# A fitted model's guesses for known or invented materials

Within ML-r2SCAN+rVV10, Ca8ZrTiAs8 (Pmma) is found to have an ωLO,max at Γ of 318 cm^-1.

cubic DyPtSb (F-43m) was studied in ML-DFT (r2SCAN), where its ωLO,max at Γ equals 160 cm^-1.

orthorhombic NaSr₃ZrIn₃Bi₄O₁₆ (Pca2₁) was studied in ML-DFT (r2SCAN), where its ωLO,max at Γ equals 720 cm^-1.

Within ML-r2SCAN+rVV10, BaCa5Te6 (C2/m) is found to have an ωLO,max at Γ of 219 cm^-1.